Surrogate-model predictions for materials that may not exist.

ML-r²SCAN run on monoclinic Bi2MgMnSe4Cl2 (C2/m, #12) finished: mean electron mass = 0.35 m_e
ML-r²SCAN+rVV10 run on monoclinic ThPaTlIn5Cl15 (P2/m, #10) finished: mean electron mass = 23.7 m_e
ML-r²SCAN run on orthorhombic SrLa2O4 (Imm2, #44) finished: mean electron mass = 0.84 m_e
ML-r²SCAN, without spin-orbit coupling, over all directions run on tetragonal Mg3ZnSe4 (I-42m, #121) finished: mean electron mass = 0.204 m_e
ML-r²SCAN+rVV10 run on trigonal InWO4 (P-3m1, #164) finished: mean electron mass = 2.24 m_e
ML-r²SCAN run on LaBiS2Te (I4mm) finished: mean electron mass = 0.205 m_e
ML-r²SCAN run on monoclinic SrLa2IrO6 (P2_1/c, #14) finished: mean electron mass = 11.8 m_e
ML-r²SCAN+rVV10 run on orthorhombic NaYCl4 (Pbcn, #60) finished: mean electron mass = 4.4 m_e